Machine-learning estimates for materials that may not exist (not calculations).

W in Im-3m, dilute Si solute | ML-DFT-r2SCAN | impurity solution energy relative to its pure element: 0.53 eV
junction between Ba0.5Sr0.5TiO3 and PbSnO3, (001) orientation, at the in-plane lattice constant of BaTiO3 | an ML model of a dielectric-dependent hybrid with spin–orbit coupling (remark: this method failed a lab check) | electron barrier from Ba0.5Sr0.5TiO3 into PbSnO3: 0.14 eV
cubic Pb6Sr2RbS3Cl11 in I23 | ML-r2SCAN+rVV10 (remark: without LO-TO splitting) | highest phonon wavenumber at q = 0 (without LO–TO splitting): 281 cm^-1
Fm-3m Pd(111) on Fdd2 PdF4(100) | ML-r2SCAN+rVV10 with HSE06 band edges (remark: this method failed a lab check) | n-type Schottky barrier: 0.99 eV
KCl(110)–Au(111) interface | ML-r2SCAN+rVV10 with HSE06 band edges | n-type Schottky barrier: 3.59 eV
Ba0.5Sr0.5TiO3/KTa0.25Nb0.75O3 on PbZr0.25Ti0.75O3(001) | an ML model of a dielectric-dependent hybrid with spin–orbit coupling (remark: this method failed a lab check) | electron barrier from Ba0.5Sr0.5TiO3 into KTa0.25Nb0.75O3: -0.49 eV
monoclinic Ag9Tm2HoAs4P2O24 (100) in P21/m, from the bulk band edges | ML-DFT-r2SCAN (remark: 4f levels left out) | valence band maximum below the vacuum level: 6.03 eV
a-(HfO2)0.466(TiO2)0.265(ZrO2)0.212(Sc2O3)0.058 | ML-r2SCAN+rVV10 (remark: a learned potential made the glass) | ρ: 6.83 g/cm^3
CdTe(110) with an AlGaAs2(001) [zincblende (100)] overlayer | ML-r2SCAN+rVV10 with HSE06 band edges | hole barrier from AlGaAs2 into CdTe: 0.34 eV
Si0.84375Ge0.15625/Si0.8125Ge0.1875 on Si(001) | ML-HSE06 with spin–orbit coupling (remark: this method failed a lab check) | electron barrier from Si0.84375Ge0.15625 into Si0.8125Ge0.1875: 0.01 eV
orthorhombic Sn9Cu4Er3Ca2Ge4 in Fmmm, Ge_Sn + Sn_Ge antisite pair, charge: 0 | ML-DFT-r2SCAN | close anti-site pair energy: -0.05 eV
TiZn3/AlN(0001) interface | ML-r2SCAN with HSE06 band edges (remark: this method failed a lab check) | n-type Schottky barrier: 2.63 eV
triclinic TiHf3O8 in P-1, substitutional sulfur impurity at the oxygen site | an ML model of the study of a defect (r2SCAN, against HSE06's band edges) (remark: further charges may be stable) | ΔHf of the defect at EF = E_VBM + Eg/2 in its most favorable growth limit: 2.20 eV
amorphous Si48Sc33Ti19 oxide | ML-DFT-r2SCAN (remark: a learned potential made the glass) | formation energy per atom: -3.17 eV atom⁻¹
tetragonal Np4Y7AcS12 in I4/mmm | ML-DFT-r2SCAN | compression modulus: 86 GPa
orthorhombic NbHf4Ge4 in Pnma | ML-r2SCAN, from the Fermi surface | ⟨ωp⟩: 2.46 eV